Estimated by a model fitted to DFT

surrogate HSE06 gives In occupying one C site and one Sc atom in place of a host Si atom side by side in 4H-SiC (remark: shallow levels aren't counted) a -1/-2 ionization level above the VBM of 2.45 eV.
surrogate HSE06 gives Cd at a site normally held by Al in the first coordination shell of the Sn-on-Al substitution in sapphire (Al2O3) (remark: shallow levels aren't counted) a E(0/-2) − E_VBM of 6.23 eV.
surrogate HSE06 gives S on N's site next to Ti on Ga's site in wurtzite GaN [P63mc] (remark: shallow levels aren't counted) a transition level above valence band (+2/+1) of 2.01 eV.
surrogate HSE06 predicts that La on Hf's site next to interstitial N in monoclinic HfO2 (remark: shallow levels aren't counted) has a ε(+1/0) above the valence band maximum of 2.13 eV.
ML-predicted HSE06 gives C substituting for O as a nearest neighbour of an extra Na atom between lattice sites in monoclinic ZrO2 (remark: shallow levels aren't counted) a ε(+5/+4) − E_V of 2.71 eV.